monoclinic CsSbGe2Se7 [C2] was studied in ML-r2SCAN+rVV10, where its me* equals 0.67 m₀.